Neural-network predictions.

Calculations on the Rb–Y exchange defect in F7RbY2 in Cmmm, #65 (charge: 0) with ML-DFT-r2SCAN yield an energy to exchange two nearby atoms of 2.5 eV.
With ML-HSE06+SOC, we obtain for AlAs1−xSbx (x = 0.3125)/InAs1−xPx (x = 0.3125), strained to GaAs (001) (remark: this method failed a lab check) a hole barrier from the first layer into the second of -0.1 eV.
With ML-r2SCAN with HSE06's shift, we obtain for amorphous Zn69Ga25Ge6 oxide (remark: a learned potential made the glass; this method failed a lab check) a predicted Tauc gap of 2.6 eV.
Calculations on Br on O's site in YP5O14 in C2/c with ML-DFT-HSE06 (remark: further charges may be stable) yield a transition level above valence band (+1/0) of 4.3 eV.
Calculations on Ca4Bi2O (001) covered by TaSe3 (001) with ML-r2SCAN+rVV10 (remark: this method failed a lab check) yield a work of separation of 0.6 J/m².
With ML-DFT-r2SCAN, we obtain for Fe4Ge4Zr3 (001) in Immm, #71 an adsorption energy of H2O by r2SCAN of -1.1 eV.
Calculations on AgCl4CsRb in Cmcm, #63 with ML-r2SCAN+rVV10 yield a shear modulus of 8 GPa.
With ML-DFT-r2SCAN, we obtain for BiRh3V2 in P-3m1, #164 a bulk modulus of 173 GPa.